Note: every value here is a machine-learned estimate of the named method's result; none was calculated or measured. Some random noise has been added.

What does ML-r2SCAN give for the minimum segregation energy (interface minus semiconductor interior, at the most favourable site) of a single Ta interstitial at the plane of contact between Ta2C (relaxed from COD 8101059) and Si(001) (remark: an idealized interface)? -2.39 eV.
We report the ML-r2SCAN segregation energy (best interface site versus semiconductor bulk, negative values favour pile-up) for Bi on the Si sublattice located at the Si(001)/Cd boundary (remark: an idealized interface) as about -1.8 eV.
The table lists the ML-r2SCAN+rVV10 relaxed separation energy per unit area for an interface holding Al at an areal density of 5.7 nm^-2 between Al3Sc(111) and FeB-type TiSi(001) (remark: this method has passed no lab check, and failed one on pairs that react) as about 2.2 J/m².
Based on ML-r2SCAN, the segregation energy for Li at an interstitial site at the Si(111) face beneath a layer of CaGe2 (remark: an idealized interface) is estimated at -0.1 eV.
Within ML-HSE06, the complex binding energy (sum of the two neutral formation energies minus that of the neutral pair) for the Si_Te substitutional defect directly beside O on the Mo sublattice in monolayer MoTe2 comes to about 2.16 eV.
In this work, the neutral-pair binding energy (positive when the pair is more stable than its separate neutral parts) for an interstitial Au atom with an empty Ca lattice site as its nearest neighbour in fluorite CaF2 at the ML-HSE06 level is 5.99 eV.
With ML-HSE06, the interstitial detachment energy (cost of moving the added interstitial far from the cluster, all species neutral) for an extra Ta atom between lattice sites attached to a vacancy whose nearest neighbours include three Ga in Ge (Fd-3m) is about 2.8 eV.
For Li occupying one Si site adjacent to S at an interstitial site in Si, we find the ML-HSE06 neutral binding energy (referenced to the two isolated neutral defects, positive if pairing is favoured) to be about 3.24 eV.
The ML-HSE06 functional places the association energy (energy released on pairing, with all species neutral) for the Mn interstitial in the first coordination shell of the C-on-O substitution in HfO2 (P21/c) at 5.28 eV.
ML-HSE06 | the Ga vacancy and Pt substituting for Ga in adjacent positions in the GaAs lattice | pair binding energy (energy of the isolated neutral defects minus that of the neutral pair) | 0.3 eV
For a substitutional La atom adjacent to a substitutional Li atom in germanium, the ML-HSE06 pair binding strength (energy by which the neutral pair lies below its separate neutral constituents) is about 2.8 eV.
ML-HSE06 puts the binding energy (energy released when two neutral defects form a neutral pair) for cubic BN with a vacancy on the N sublattice sitting right next to W at a site normally held by B at 3.5 eV.
Density functional theory with ML-r2SCAN puts the work of separation (relaxed separated slabs minus the joined interface, per unit area, with the impurity on its preferred side) for the Pt(111)/fluorite-type CeO2(111) boundary decorated with 2.2 F atoms per square nanometre (remark: not checked against measurements) at 0.9 J/m².
Going by ML-r2SCAN, the work of separation after relaxation for the Hf(0001)/polar orthorhombic hafnia-type ZrO2(210) boundary decorated with O at 3.4 atoms per nm² (remark: not checked against measurements) should be 1.74 J/m2.
For a vacancy whose nearest neighbours include one Mg and three Zn in germanium, ML-HSE06 gives the cluster binding energy (isolated neutral vacancy and dopants minus the neutral cluster) as 3.8 eV.
Within the ML-r2SCAN approximation, the relaxed adhesion energy (work per area to split the interface, minimized over which surface keeps the impurity) for Cu(111) deposited over 11.5 atoms of N per square nanometre on Zr-ended aluminium diboride-type ZrB2(0001) (remark: not checked against measurements) takes the value 2.1 J/m².
The predicted pair binding energy (neutral charge states, negative if unbound) for a defect pair in diamond with Nb occupying one C site next to Cr at an interstitial site, using ML-HSE06, is 2.3 eV.
